Estimates for ideal, clean interfaces

ML-predicted r2SCAN+rVV10 predicts that the Sr(0001) (P6_3/mmc)/Ba3SnO(111) (Pm-3m) interface has an interface separation energy of 1.1 J m-2.
ML-predicted r2SCAN+rVV10 gives the Nb3S4(10-10) (P6_3/m)/LaZn(110) (Pm-3m) interface an interface separation energy of 1.86 J m-2.